Properties predicted by machine learning for materials that may not exist (not first-principles results).

We ran ML-DFT (r2SCAN) on Er5P4S (I4/m) and found that its bulk modulus is 98 GPa.
When tetragonal SrNiGe3 (I4mm) is calculated with ML-r2SCAN+rVV10, the rigidity modulus is 48.1 GPa.